Estimated by a model fitted to DFT

P63/mmc Ti3SiC2(0001) on Cmcm YSi(001) by ML-r2SCAN+rVV10 -> work of separation W_sep 2.75 J m-2
TmMg(110) (Pm-3m)/PaAs2(001) (P4/nmm) by ML-r2SCAN+rVV10 -> work of separation W_sep 2.21 J m-2
MnIr(101) (P4/mmm)/TiS2(0001) (P-3m1) by ML-r2SCAN+rVV10 (remark: this method failed a lab check: work of separation) -> work of separation W_sep 1.71 J m-2
I4/mmm WSi2(110) on P4/nmm LaOF(101) by ML-r2SCAN+rVV10 (remark: this method failed a lab check: work of separation) -> work of separation W_sep 1.16 J m-2
TiAl3(001) (I4/mmm)/CuCrO2(1-102) (R-3m) by ML-r2SCAN+rVV10 (remark: this method failed a lab check: work of separation) -> work of separation W_sep 1.96 J m-2
Cr5B3(001) (I4/mcm)/Co(100) (Fm-3m) by ML-r2SCAN+rVV10 -> work of separation W_sep 6.31 J m-2
P63mc CdSe(10-10) on Fm-3m CaTe(100) by ML-r2SCAN+rVV10 -> work of separation W_sep 0.45 J m-2
R-3c Fe2O3(10-11) on Pnma SrCaGe(100) by ML-r2SCAN+rVV10 -> work of separation W_sep 2.5 J m-2
YSi2(001) (I41/amd)/Zr3Te(100) (I-4) by ML-r2SCAN+rVV10 -> work of separation W_sep 2.71 J m-2
PtS2(0001) (P-3m1)/Na3OCl(110) (Pm-3m) by ML-r2SCAN+rVV10 -> work of separation W_sep 0.46 J m-2
Ce(001) on ScB2(10−11) (aluminium diboride structure) by ML-r2SCAN+rVV10 (remark: this method has passed no lab check, and failed one on pairs that react) -> work of separation W_sep 2.49 J m-2
P4/mmm TiAl(110) on I4/mmm In(101) by ML-r2SCAN+rVV10 -> work of separation W_sep 2.02 J m-2
PrOCl(001) (P4/nmm)/BaTiO3(100) (P4mm) by ML-r2SCAN+rVV10 -> work of separation W_sep 0.68 J m-2
P6/mmm BaAg5(0001) on Fm-3m Co2MnGa(110) by ML-r2SCAN+rVV10 -> work of separation W_sep 2.3 J m-2
TiAl(110) (P4/mmm)/Co(100) (Fm-3m) by ML-r2SCAN+rVV10 -> work of separation W_sep 4.49 J m-2
LaZn(100) (Pm-3m)/ZnFe2O4(100) (Fd-3m) by ML-r2SCAN+rVV10 (remark: this method failed a lab check: work of separation) -> work of separation W_sep 3.78 J m-2
Pnma Ni2Si(001) on Fd-3m ZnAl2S4(110) by ML-r2SCAN+rVV10 (remark: this method failed a lab check: work of separation) -> work of separation W_sep 1.37 J m-2
Cr2AlC(10-10) (P63/mmc)/Ru2B3(10-10) (P63/mmc) by ML-r2SCAN+rVV10 -> work of separation W_sep 3.65 J m-2
Rb2O(111) (Fm-3m)/Ga2Te5(100) (I4/m) by ML-r2SCAN+rVV10 -> work of separation W_sep 0.38 J m-2
NbSb2(10-1) (C2/m)/K(100) (Im-3m) by ML-r2SCAN+rVV10 -> work of separation W_sep 1.23 J m-2
VN(100) (Fm-3m)/SnO2(101) (P42/mnm) by ML-r2SCAN+rVV10 (remark: this method failed a lab check: work of separation) -> work of separation W_sep 2 J m-2
Zr(10-11) (P63/mmc)/Sr3V2O8(0001) (R-3m) by ML-r2SCAN+rVV10 (remark: this method failed a lab check: work of separation) -> work of separation W_sep 1.37 J m-2
NbTe2(10-1) (C2/m)/Pb(100) (Fm-3m) by ML-r2SCAN+rVV10 -> work of separation W_sep 0.49 J m-2
ZrSiO4(101) with an Al(111) overlayer by ML-r2SCAN+rVV10 (remark: this method failed a lab check: a work of adhesion's change between two substrates) -> work of separation W_sep 1.15 J m-2
Ba4As2O(110) (I4/mmm)/K2Se(111) (Fm-3m) by ML-r2SCAN+rVV10 -> work of separation W_sep 0.46 J m-2
I4/mcm Ta2Ni(101) on I4/mcm CuAl2(110) by ML-r2SCAN+rVV10 -> work of separation W_sep 4.1 J m-2
CuPd(110) on MoO2(−101) (tugarinovite structure) by ML-r2SCAN+rVV10 (remark: this method has passed no lab check, and failed one on pairs that react) -> work of separation W_sep 1.2 J m-2
AlN(0001)A (P63mc)/SrY2O4(100) (Pnma) by ML-r2SCAN+rVV10 -> work of separation W_sep 1.29 J m-2
Rb2S(111) (Fm-3m)/Si2N2O(100) (Cmc21) by ML-r2SCAN+rVV10 -> work of separation W_sep 0.8 J m-2
LiF(001) with a Ca(001) overlayer by ML-r2SCAN+rVV10 (remark: this method failed a lab check: a work of adhesion's change between two substrates) -> work of separation W_sep 0.28 J m-2
Cu6Sn5(001) (C2/c)/Cu3Au(100) (Pm-3m) by ML-r2SCAN+rVV10 -> work of separation W_sep 2.61 J m-2
P42/mnm TaO2(100) on Pnma LaRhO3(110) by ML-r2SCAN+rVV10 (remark: this method failed a lab check: work of separation) -> work of separation W_sep 1.59 J m-2